Q: What does ML-DFT-HSE06 give for MgCr4P12O36 (space group P1)?
A: The predicted smallest direct band-gap energy Eg,dir is 2.87 eV.

Q: What does ML-r2SCAN+rVV10 give for Rb5KBr6 (space group P-1)?
A: The predicted smallest direct band-gap energy Eg,dir is 4.91 eV.

Q: What does ML-DFT-HSE06 give for Tl2Li2Hf3Se8 (space group C2/m)?
A: The predicted smallest direct band-gap energy Eg,dir is 1.68 eV.

Q: What does ML-r2SCAN+rVV10 give for C6H8SrO10S2 (space group P-1)?
A: The predicted smallest direct band-gap energy Eg,dir is 3.49 eV.

Task: estimate the ML-DFT-HSE06 result for K2Sc2O(BO3)2 (space group P21/c).
Answer: predicted smallest direct band-gap energy Eg,dir 5.89 eV

Q: What does ML-r2SCAN+rVV10 give for C7H5FeN4S (space group P21/c)?
A: The predicted smallest direct band-gap energy Eg,dir is 1.20 eV.

Task: estimate the ML-r2SCAN+rVV10 result for AgBS2 (space group Pna21).
Answer: predicted smallest direct band-gap energy Eg,dir 2.81 eV

Q: What does ML-DFT-HSE06 give for Sr2Ca2AlGaSb2N8 (space group P2/c)?
A: The predicted smallest direct band-gap energy Eg,dir is 2.71 eV.

Task: estimate the ML-DFT-HSE06 result for SrWON2 (space group Pca21).
Answer: predicted smallest direct band-gap energy Eg,dir 2.02 eV

Task: estimate the ML-DFT-HSE06 result for Au2SiSe3 (space group Ama2).
Answer: predicted smallest direct band-gap energy Eg,dir 1.87 eV

Task: estimate the ML-r2SCAN+rVV10 result for Y2Be2Se5 (space group Pmn21).
Answer: predicted smallest direct band-gap energy Eg,dir 1.88 eV

Q: What does ML-r2SCAN+rVV10 give for C10H8Cu3I3N2S (space group P-1)?
A: The predicted smallest direct band-gap energy Eg,dir is 1.44 eV.

Q: What does ML-DFT-HSE06 give for Hg2Sr2OF6 (space group Fd-3m)?
A: The predicted smallest direct band-gap energy Eg,dir is 2.90 eV.

Q: What does ML-DFT-r2SCAN give for Li2CaRuO4 (space group P2/m)?
A: The predicted smallest direct band-gap energy Eg,dir is 0.56 eV.

Task: estimate the ML-DFT-HSE06 result for C20H31N8O11V3Zn2 (space group P1).
Answer: predicted smallest direct band-gap energy Eg,dir 3.88 eV

Q: What does ML-r2SCAN+rVV10 give for C19H13ClO (space group Pc)?
A: The predicted smallest direct band-gap energy Eg,dir is 2.13 eV.

Task: estimate the ML-DFT-HSE06 result for Sr2MgO4 (space group Pna21).
Answer: predicted smallest direct band-gap energy Eg,dir 4.86 eV

Task: estimate the ML-r2SCAN+rVV10 result for B9F13CuN4S4 (space group P21/c).
Answer: predicted smallest direct band-gap energy Eg,dir 0.84 eV

Q: What does ML-DFT-r2SCAN give for CaLa2HfO6 (space group R3)?
A: The predicted smallest direct band-gap energy Eg,dir is 5.06 eV.

Task: estimate the ML-DFT-HSE06 result for Cr4Mo2O13 (space group P1).
Answer: predicted smallest direct band-gap energy Eg,dir 1.58 eV

Q: What does ML-DFT-HSE06 give for Si19H14I2O4 (space group P-1)?
A: The predicted smallest direct band-gap energy Eg,dir is 2.59 eV.

Q: What does ML-DFT-HSE06 give for Ba4Zr3O10 (space group I4/mmm)?
A: The predicted smallest direct band-gap energy Eg,dir is 4.93 eV.

Q: What does ML-HSE06+D3 give for TlLiS (space group Pnma)?
A: The predicted smallest direct band-gap energy Eg,dir is 2.04 eV.

Task: estimate the ML-r2SCAN+rVV10 result for B13H16O2 (space group P-1).
Answer: predicted smallest direct band-gap energy Eg,dir 4.36 eV